ML-r2SCAN predicts that a neutral vanadium-site vacancy in orthorhombic HfVIr [Cmcm] (V-rich limit) has an E_form of 2.43 eV. ML-r2SCAN gives a neutral indium-site vacancy in rhombohedral La₂Zn₃InGa₄ [R3m] (In-rich limit) an E_form of 0.78 eV. ML-r2SCAN predicts that a neutral nitrogen-site vacancy in hexagonal Co₃N (N-rich limit) has an E_form of 0.42 eV. ML-r2SCAN predicts that a neutral rhenium-site vacancy in tetragonal W₄ReSi₁₀ [I4/mmm] (Re-rich limit) has an E_form of 2.97 eV. ML-r2SCAN predicts that a neutral iron-site vacancy in orthorhombic CaFe [Cmcm] (Fe-rich limit) has an E_form of 0.59 eV. ML-r2SCAN gives a neutral O vacancy in Li2Sr2Zn2SiO3 [Pm] (O-rich) an E_form of 5.92 eV. ML-r2SCAN+rVV10 gives a neutral Se vacancy in Zn2GeSe4 [I-42m] (Se-rich) an E_form of 2.21 eV. ML-r2SCAN predicts that a neutral nitrogen-site vacancy in rhombohedral VHfN₂ [R3̄m] (N-rich limit) has an E_form of 3.52 eV. ML-r2SCAN predicts that a neutral sulfur-site vacancy in rhombohedral ordered CuSe₀.₈S₀.₂ [R3m] (S-rich limit) has an E_form of 1.35 eV. ML-r2SCAN+rVV10 gives a neutral chlorine-site vacancy in rhombohedral K₄SnCl₆ [R3̄c] (Cl-rich limit) an E_form of 4.04 eV. ML-r2SCAN+U+rVV10 gives a neutral tin-site vacancy in monoclinic NiSn₂F₆ [C2/c] (Sn-rich limit) an E_form of 4.35 eV. ML-r2SCAN gives a neutral Ni vacancy in Ni3VTe3Se [R3m] (Ni-rich) an E_form of 0.46 eV. ML-r2SCAN+rVV10 gives a neutral oxygen-site vacancy in tetragonal Fe₄As₂O [I4/mmm] (O-rich limit) an E_form of 3.47 eV. ML-r2SCAN+U gives a neutral oxygen-site vacancy in monoclinic In₄Sn₂WO₁₃ [P2] (O-rich limit) an E_form of 4.03 eV. ML-r2SCAN+rVV10 predicts that a neutral tellurium-site vacancy in trigonal MgBe₄Cd₃Te₈ [P3m1] (Te-rich limit) has an E_form of 2.23 eV. ML-r2SCAN+rVV10 gives a neutral silver-site vacancy in tetragonal AgHg₂InSe₄ [I4̄2m] (Ag-rich limit) an E_form of 0.79 eV. ML-r2SCAN+rVV10 gives a neutral selenium-site vacancy in tetragonal LaInSe [P4/nmm] (Se-rich limit) an E_form of 4.32 eV. ML-r2SCAN gives a neutral Si vacancy in Ca3Ir4Si4 [Immm] (Si-rich) an E_form of 2.78 eV. ML-r2SCAN predicts that a neutral Rh vacancy in Zr5Rh [C2/m] (Rh-rich) has an E_form of 3.03 eV. ML-r2SCAN gives a neutral nickel-site vacancy in tetragonal USiNi₂Ge [I4mm] (Ni-rich limit) an E_form of 1.40 eV. ML-r2SCAN+rVV10 gives a neutral tellurium-site vacancy in hexagonal SnHg₇GeTe₉ [P6₃mc] (Te-rich limit) an E_form of 1.16 eV. ML-r2SCAN+rVV10 gives a neutral nitrogen-site vacancy in monoclinic Ra₅Co₆Au₂N₅ [Cm] (N-rich limit) an E_form of 2.48 eV. ML-r2SCAN predicts that a neutral molybdenum-site vacancy in monoclinic Mo₅S₈ [C2/m] (Mo-rich limit) has an E_form of 2.04 eV. ML-r2SCAN+U predicts that a neutral germanium-site vacancy in orthorhombic Ge₃O₈ [Pbam] (Ge-rich limit) has an E_form of 8.67 eV. ML-r2SCAN gives a neutral Sc vacancy in ScRhSi2 [P21/m] (Sc-rich) an E_form of 3.73 eV. ML-r2SCAN predicts that a neutral Au vacancy in LaNb3Au2C2 [P3m1] (Au-rich) has an E_form of 1.34 eV. ML-r2SCAN predicts that a neutral yttrium-site vacancy in monoclinic YAlSm₂ [P2/c] (Y-rich limit) has an E_form of 1.65 eV. ML-r2SCAN predicts that a neutral zirconium-site vacancy in tetragonal Zr₃Rh [I4̄2m] (Zr-rich limit) has an E_form of 2.34 eV. ML-r2SCAN predicts that a neutral oxygen-site vacancy in monoclinic Ba₂ScLaO₆ [P2₁/c] (O-rich limit) has an E_form of 0.00 eV. ML-r2SCAN gives a neutral scandium-site vacancy in tetragonal Sc₂InGe₂ [P4/mbm] (Sc-rich limit) an E_form of 2.09 eV. ML-r2SCAN+rVV10 predicts that a neutral sulfur-site vacancy in orthorhombic La₃Te₃SeS₇ [Cmc2₁] (S-rich limit) has an E_form of 0.80 eV. ML-r2SCAN gives a neutral oxygen-site vacancy in orthorhombic NaMgAl₄Ta₆O₁₆ [C222₁] (O-rich limit) an E_form of 6.01 eV.